These calculated values have been blurred a little, so none is exact.

For a system consisting of V3Ge on GaN(000-1) (remark: this method failed its lab check), the approximate r2SCAN with HSE06 band edges Φ_Bn is 0.85 eV.
With the approximate DFT-r2SCAN functional, the relative energy of the most stable configuration found at 4.93 Å separation (q = +1, closest pair set to zero) for Cl on Se's site next to a vacancy of Se in 2H-WSe2 (P63/mmc) works out to about 0.01 eV.
The table lists the approximate DFT-r2SCAN association energy ((Ca_Al–La_Al)^{-} from Ca_Al^{-} + La_Al^{0}, positive = bound) for the La_Al–Ca_Al center in α-aluminum(III) oxide as 0.02 eV.
We consider monolayer BiOCl stacked on monolayer WSe2, for which the approximate r2SCAN+rVV10 with HSE06 band edges E_c(BiOCl) - E_c(WSe2) is about -1.06 eV.
With exchange and correlation described by approximate dielectric-dependent hybrid + spin-orbit coupling, the E_c(β-Al1.5In0.5O3) - E_c(β-Ga2O3) for a β-Ga2O3/β-(Al0.75In0.25)2O3 heterostructure on a (001) β-Ga2O3 substrate is 0.6 eV.
Within the approximate HSE06 + spin-orbit coupling approximation, the impurity segregation energy from the bulk for substitutional C on Si site 1 (6 Ti and 2 Si neighbors) in the film of the amorphous Ti0.50Si0.50/Si contact (sample 11) takes the value about 0.37 eV.
System: a film of Au(001) on tugarinovite-type WO2(111); functional: approximate r2SCAN+rVV10; work of separation (WoS): about 1.47 J/m2.
The approximate DFT-r2SCAN prediction for the migration energy (E_m) for three-dimensional transport of Al migration by the vacancy mechanism in Nb (Im-3m, bcc, on Nb's site, paired with a vacancy of Nb) is about 0.80 eV.
Approximate DFT-HSE06 puts the charge-state transition level (3-/2-) under the CBM for C on O's site next to Y on Hf's site in monoclinic HfO2 (P21/c) at about 2.01 eV.
Estimated charge-state transition level (0/+) referenced to the VBM for Pd on Si's site next to interstitial H in diamond cubic Si (Fd-3m) (approximate DFT-r2SCAN): 0.1 eV.
For a system consisting of the H_i–C_As center in cubic aluminium arsenide, the approximate DFT-HSE06 metastable charge-state transition level (-/0) referenced to the VBM is 2.08 eV.
Estimated association energy ((Ti_Hf–Y_Hf)^{0} from Ti_Hf^{0} + Y_Hf^{0}, positive = bound) for the Y_Hf–Ti_Hf center in HfZrO4 (hafnium zirconate) (No. 7, chemically ordered alloy) (approximate PBE0): 0.28 eV.
